Estimates, from a fitted model

# ML-estimated E_g [electronvolts]; ML-estimated high-frequency relative permittivity; ML-estimated incompressibility [GPa]; ML-estimated thermal conductivity [W/(m K)]; ML-estimated Debye temperature [K]
Cs0.1Rb1.9PtC2: 1.98 6.0 35.6 2.2 195
ZnNa$_{5}$B$_{2}$ClO$_{6}$: 4.55 2.4 51 1.9 405
Al$_{0.58}$Y$_{0.42}$P: 1.54 9 77 4.5 400
Nd$_{3}$Rb$_{3}$As$_{2}$S$_{11}$: 2.51 4.9 27.8 0.9 213
Te$_{0.99}$Se$_{0.01}$: 0.35 25 19.3 1.7 152
In$_{2}$Sb$_{0.1}$Bi$_{2.9}$Se$_{7}$I: 1.23 12 33.1 0.48 162
Zn$_{0.85}$Cd$_{0.15}$O: 2.84 3.9 132 11 386
Cu$_{0.98}$Mn$_{0.02}$Cl: 3.35 3.7 40.2 0.73 180